# Learned estimates of DFT results for real and hypothetical materials

Formula & Space group & Functional & Stiffness matrix element C$_{33}$ [GPa] \\
\hline
SrAgZn$_{2}$Hf & Imm2, No. 44 & ML-r2SCAN & 97 \\
Ca3ZnAs2P2 & P2/c & ML-r2SCAN & 99 \\
LaMgPd$_{6}$ & P4/mmm, No. 123 & ML-r2SCAN & 158 \\
Ca3RhIn2 & P4/mmm & ML-r2SCAN & 53 \\
Sc$_{3}$Hg$_{8}$Se$_{8}$S$_{4}$ & P3m1, No. 156 & ML-r2SCAN & 72 \\
Ca$_{3}$Y$_{10}$Mg$_{2}$Zr$_{5}$ & Imm2, No. 44 & ML-r2SCAN & 81 \\
ZnNi$_{4}$IrRh$_{4}$Au & Pmmm, No. 47 & ML-r2SCAN & 312 \\
Ca$_{3}$Al$_{11}$ & Immm, No. 71 & ML-r2SCAN & 111 \\
Ta3TiGa8Pb8 & P-3m1 & ML-r2SCAN & 91 \\
C$_{2}$H$_{2}$O$_{4}$Zn & P2$_{1}$2$_{1}$2$_{1}$, No. 19 & ML-r2SCAN+rVV10 and r2SCAN & 61 \\
NaFe$_{6}$As$_{6}$Ir$_{2}$ & Amm2, No. 38 & ML-r2SCAN & 138 \\
Sc$_{4}$Ge$_{2}$N & I4/mmm, No. 139 & ML-r2SCAN & 204 \\
Na$_{3}$Li$_{3}$Mg$_{3}$Al$_{4}$P$_{8}$ & P2$_{1}$/c, No. 14 & ML-r2SCAN+rVV10 & 94 \\
CuFe2(PO4)2(OH)2 & P-1 & ML-r2SCAN+U & 156 \\
Ba2LuTi10O19 & P21 & ML-r2SCAN+U & 250 \\
GaAl2(PO4)3 & R-3c & ML-r2SCAN & 284 \\
HfPd5Pt & P4/mmm & ML-r2SCAN & 250 \\
TaMo$_{3}$ & P4/mmm, No. 123 & ML-r2SCAN & 457 \\
Ba4Ir & Cmce & ML-r2SCAN+rVV10 & 19 \\
Ba$_{3}$YHf$_{2}$O$_{9}$ & P$\bar{3}$m1, No. 164 & ML-r2SCAN & 249 \\
Ba$_{2}$Ca$_{2}$HfMg$_{12}$Ni$_{2}$ & Immm, No. 71 & ML-r2SCAN & 55 \\
Ge8H6Br2Se4 & C2221 & ML-r2SCAN+rVV10 & 27 \\
Sn$_{3}$SeS$_{2}$ & Immm, No. 71 & ML-r2SCAN+rVV10 & 109 \\
Sc4InFe3Pd12 & R-3m & ML-r2SCAN & 230 \\
Sc$_{4}$Sn$_{2}$N & I4/mmm, No. 139 & ML-r2SCAN & 163 \\
BaMo$_{8}$ & C2/m, No. 12 & ML-r2SCAN & 196 \\
Ir$_{3}$O$_{5}$ & P2$_{1}$/c, No. 14 & ML-r2SCAN & 416 \\
Zn$_{6}$In$_{5}$Pd$_{25}$Pt$_{4}$ & P1, No. 1 & ML-r2SCAN & 234 \\
La$_{2}$Fe$_{2}$GeSn & P4mm, No. 99 & ML-r2SCAN & 90 \\
CaPd2Mg2 & I4/mmm & ML-r2SCAN & 101 \\
Sn$_{2}$Mg$_{5}$Zn$_{5}$ & Pmmm, No. 47 & ML-r2SCAN & 90 \\
Ti$_{2}$TaNb$_{2}$In$_{6}$ & Cmmm, No. 65 & ML-r2SCAN & 174 \\